Estimates from a network trained on simulations for possibly hypothetical materials

Task: estimate the ML model of a dielectric-dependent hybrid with spin–orbit coupling result for the β-(Al0.625Ga0.375)2O3/β-Al0.25In0.25Ga1.5O3 heterojunction (substrate: β-Al0.25In0.25Ga1.5O3(010)) (remark: this method failed a lab check).
Answer: hole barrier from the first layer into the second -0.07 eV

Q: What does an ML model of a dielectric-dependent hybrid with spin–orbit coupling give for β-Al1.5In0.5O3/β-AlGaO3 on β-Al0.25In0.25Ga1.5O3(010) (remark: this method failed a lab check)?
A: The hole barrier from the first layer into the second is -0.26 eV.

Q: What does an ML model of a dielectric-dependent hybrid with spin–orbit coupling give for the β-(Al0.375Ga0.625)2O3/β-Al0.25In0.25Ga1.5O3 heterojunction (substrate: β-Al0.5Ga1.5O3(−201)) (remark: this method failed a lab check)?
A: The hole barrier from the first layer into the second is -0.27 eV.

Q: What does an ML model of a dielectric-dependent hybrid with spin–orbit coupling give for Ba0.5Pb0.5Ti0.75Ge0.25O3/NaTa0.5Sb0.5O3 on SrGeO3(001) (remark: this method failed a lab check)?
A: The hole barrier from the first layer into the second is 1.83 eV.

Q: What does an ML model of a dielectric-dependent hybrid with spin–orbit coupling give for the β-Al0.5In0.25Ga1.25O3/β-(Al0.625Ga0.375)2O3 heterojunction (substrate: β-In0.25Ga1.75O3(010)) (remark: this method failed a lab check)?
A: The hole barrier from the first layer into the second is 0.15 eV.

Task: estimate the ML model of a dielectric-dependent hybrid with spin–orbit coupling result for the CaHf0.5Ti0.5O3/PbTiO3 heterojunction (substrate: NaNbO3(001)) (remark: this method failed a lab check).
Answer: hole barrier from the first layer into the second -1.48 eV

Task: estimate the ML model of a dielectric-dependent hybrid with spin–orbit coupling result for the LaScO3/La0.5Bi0.5GaO3 heterojunction (substrate: CaZrO3(001)) (remark: this method failed a lab check).
Answer: hole barrier from the first layer into the second -0.62 eV

Q: What does an ML model of a dielectric-dependent hybrid with spin–orbit coupling give for the K0.5Ag0.5SbO3/NaSbO3 heterojunction (substrate: CaSnO3(001)) (remark: this method failed a lab check)?
A: The hole barrier from the first layer into the second is 1.25 eV.